ML-DFT-r2SCAN gives ordered Ti₀.₂₅Zr₀.₇₅Ir (Pmmm, #47) a reflectivity at 650 nm of 53.0 %. ML-r2SCAN+rVV10 gives Ba₂Th₄Bi₃N₂ (I4/mmm, #139) a reflectivity at 650 nm of 32.8 %. ML-DFT-r2SCAN predicts that CaPd₄Ga₃ (P4/mmm, #123) has a reflectivity at 650 nm of 64.3 %. ML-DFT-r2SCAN predicts that Mn₂BiS (P-6m2, #187) has a reflectivity at 650 nm of 53.2 %.